A fitted model's guesses for possibly hypothetical materials (not simulated directly)

LaNiIn2 (space group P2/m)
functional: ML-r2SCAN
predicted energy gap: 0.0 eV